At the ML-r2SCAN+rVV10 level, a Ti$_3$AlC(111) [Pm-3m]/RbDyO$_2$(0001) [R-3m] junction shows a minimum interfacial distance of 3.60 Å.
At the ML-r2SCAN+rVV10 level, R-3m RbTmO2(0001) on C2/m Ga4GeO8(20-1) shows a minimum interfacial distance of 2.93 Å.
According to ML-r2SCAN+rVV10, P63/mmc Tc(0001) on C2/c SrAl4O7(100) has a minimum interfacial distance of 2.16 Å.
At the ML-r2SCAN+rVV10 level, a PbSe(100) [Fm-3m]/ScPt$_3$(100) [Pm-3m] junction shows a minimum interfacial distance of 2.55 Å.